a-Zn0.56Sn0.25Ge0.19Ox by ML-r2SCAN+rVV10 (remark: a learned potential made the glass) => formation energy -1.67 eV/atom
CuSSb [P213, No. 198] by ML-PBEsol + spin-orbit coupling => resistivity at 300 K 60 μΩ cm
AlCo2Nb(111) [Fm-3m, No. 225] by ML-r²SCAN => work function 4.57 eV
Hf2S4Se3Sn3 [R-3, No. 148], neutral Se monovacancy (V_{Se}), Se-rich conditions by ML-r2SCAN+rVV10 => defect formation energy 2.87 eV
Ca3O12Ru2Sc3 [Ia-3d, No. 230], substitutional F on the O site (F_{O}) by ML-DD-RSH-CAM (remark: further charges may be stable) => transition level above valence band (+1/0) 2.31 eV
Ho2CHF [R-3m, No. 166] by ML-r2SCAN+rVV10 => energy of formation -1.79 eV per atom
Ba2RhZn6 [P-3m1, No. 164] by ML-r²SCAN => bulk modulus 47.5 GPa
Al-terminated titanium aluminum carbide 312 (0001)–potassium(110) interface by ML-r2SCAN+rVV10 (remark: this method failed a lab check) => work of separation 0.80 J/m²